Estimated by a model fitted to DFT

With ML-estimated r²SCAN+rVV10, we obtain for I4/m Nb4N5(100) on P-6m2 LiPd(10-11) an ideal work of separation of 1.96 J/m2.